Surrogate-model predictions

Task: estimate the surrogate HSE06 result for S on O's site next to Sc on Ge's site in rutile GeO2.
Answer: pair binding energy at total charge -1 -0.04 eV

Q: What does estimated r2SCAN give for the interstitial Y atom carrying total charge +3 in In0.5Ga0.5As, with In and Ga in alternate (001) planes (the real alloy is mostly random)?
A: The diffusion barrier is 1.29 eV.

Q: What does ML-predicted HSE06 give for the F_C-Mn_i complex in zinc-blende SiC?
A: The pair binding energy at total charge 0 is 1.64 eV.

Q: What does ML-predicted HSE06 give for Ni_int(+1) in bulk 2H-MoS2?
A: The rate-limiting migration barrier is 0.71 eV.

Task: estimate the ML-estimated HSE06 result for interstitial Na next to interstitial O in alpha-Al2O3 (R-3c).
Answer: fixed-charge binding energy for Na_i(+1) + O_i(-2) → Na_i–O_i(-1) 1.4 eV

Task: estimate the estimated HSE06 result for C on O's site next to Ca on Ti's site in rutile TiO2 (P42/mnm).
Answer: binding energy (positive if they attract) (Fermi level at mid-gap) 1.06 eV

Task: estimate the ML-predicted HSE06 result for the C interstitial paired with Br substituting for Te at nearest-neighbour distance in zinc-blende CdTe (F-43m).
Answer: binding energy with the Fermi level at mid-gap 0.49 eV

Task: estimate the estimated HSE06 result for C in place of one Si atom next to a Mg_Si substitution in c-Si (remark: shallow levels aren't counted).
Answer: thermodynamic charge transition level (0/-1) from the valence band 0.44 eV

Task: estimate the ML-HSE06 result for B on Al's site next to interstitial H in rhombohedral perovskite LaAlO3 (remark: shallow levels aren't counted).
Answer: transition level above valence band (+2/+1) 0.2 eV

Q: What does ML-estimated HSE06 give for a nearest-neighbor pair of P at a Ca site and As at a Ca site in CaF2 (Fm-3m)?
A: The neutral binding energy is 3.09 eV.

Q: What does ML-predicted r2SCAN give for interstitial As atoms, q = -1 in ZnSe (zinc-blende)?
A: The migration barrier is 0.65 eV.

Q: What does ML-estimated HSE06 give for the Li_Si-Mg_Si pair in β-Si3N4?
A: The binding energy (attraction positive) for Li_Si(-2) + Mg_Si(-2) → Li_Si–Mg_Si(-4) is -1.48 eV.

Q: What does surrogate HSE06 give for the first-neighbour pair formed by Mg occupying one Zn site and the Mn-on-Zn substitution in zincite (ZnO)?
A: The equilibrium binding energy at mid-gap is 0.02 eV.

Q: What does estimated HSE06 give for the In_Hf-Te_O pair in HfSiO4 (I41/amd) (remark: shallow levels aren't counted)?
A: The transition level above valence band (-1/-3) is 6.93 eV.

Task: estimate the ML-estimated HSE06 result for Si at a site normally held by Hf and As at a site normally held by O on neighbouring sites in monoclinic HfO2 (P21/c).
Answer: binding energy for all-neutral constituents 1.93 eV

Task: estimate the estimated HSE06 result for Mo substituting for Ga in the first coordination shell of Ca at a site normally held by Ga in β-Ga2O3.
Answer: neutral binding energy 2.9 eV